Surrogate-model predictions

* hexagonal LiPd(0001)/tetragonal TaO2(100) stack: ML-r2SCAN+rVV10 work of separation 1.58 J/m²
* α-Ti3SiC2(10-12)/hexagonal TaB2(10-12) stack: ML-r2SCAN+rVV10 work of separation 4.3 J/m²
* tetragonal YSi2(001)/cubic CdF2(111) stack: ML-r2SCAN+rVV10 (remark: this method failed a lab check: work of separation) work of separation 0.71 J/m²
* Re(0001) on top of NaF(110) (rock salt structure): ML-r2SCAN+rVV10 (remark: this method failed a lab check: a work of adhesion's change between two substrates) work of separation 0.54 J/m²